Crystal; Space group; System; Functional; Remark; Result
ZrPd2SeS2O; P-1; -; ML-r²SCAN+rVV10; -; bulk modulus 67 GPa
Pt3Sn(111) on top of Sn-terminated CaSnO3(010) (orthorhombic perovskite structure); -; -; ML-r²SCAN+rVV10 with HSE06 band edges; -; electron barrier 1.89 eV
Mg7Ge2Sb2; Cmm2; -; ML-DFT-HSE06; -; predicted band gap 0.69 eV
junction between PbZr0.25Sn0.75O3 and SrSnO3 on a (001) AgNbO3 substrate; -; -; an ML model of a dielectric-dependent hybrid + SOC; this method failed a lab check; hole barrier from the first layer into the second 1.31 eV
Pnma BiF3(010) on P4/ncc Sr3SiO5(101); -; -; ML-r²SCAN+rVV10 with HSE06 band edges; -; valence offset (film less substrate) -1.97 eV
Li(110) on top of Mo2N(001) (anti-anatase structure); -; -; ML-r²SCAN+rVV10; this method failed a lab check; work of separation 2.18 J/m²
amorphous Ge29Si18Ga12Se41; -; -; ML-r²SCAN+D3; a learned potential made the glass; formation energy -0.18 eV/atom
BaRh2Ge2; I4/mmm; (103) surface; ML-DFT-r2SCAN; -; work function 3.49 eV